Estimates, from a fitted model

# ML-estimated bandgap [eV]; ML-estimated atomic volume [Å³]; ML-estimated static relative permittivity
Cr0.76V0.24O2 [P42/mnm] 0.73 9.58 23
Sr2Ta6Ge7O28 4.09 13.08 26
CdO4C3SN3Cl 4.23 16.98 4.8
LiCu0.6Ag2.4TiTe4 [P-43m] 1.26 27.6 9
AsSBr 2.40 26.1 19
Er0.95Tm0.05VO4 3.74 13.13 11
K3In3Sn5Pb4Se18 1.44 28.7 31
Ba2Cu5.95Pb1.05As6O24 [P-1] 2.36 13.35 10